Values estimated by a neural network:

compound, space group, method, bulk resistivity at room temperature [μΩ-cm]
Hf3InV8, R3m, ML-GGA-PBEsol, 177